| Crystal | Symmetry | System | Functional | Remark | Result |
|---|---|---|---|---|---|
| amorphous Ga50Sn31Zn19 oxide | - | - | ML-r²SCAN with HSE06's shift | a learned potential made the glass; this method failed a lab check | refractive index at 633 nm 1.98 |
| Te14CuSb | Amm2 | - | ML-r2SCAN meta-GGA | - | E_coh 2.4 eV/atom |
| orthorhombic Cu2 Ga7 Mn9 Pt1 Sc1 | #44 | - | ML-r2SCAN meta-GGA | - | E_coh 3.6 eV/atom |
| triclinic Al2 S4 V1 | #2 | T = 300 K | ML-r2SCAN meta-GGA | - | C_v-weighted anharmonic phonon linewidth as % of frequency 1.4 |